Surrogate-model predictions (not calculations):

[ML-r2SCAN with HSE06 band edges] zinc oxide (10-10)–Sc3Si5 interface (remark: this method failed a lab check): Schottky barrier height for electrons = -0.36 eV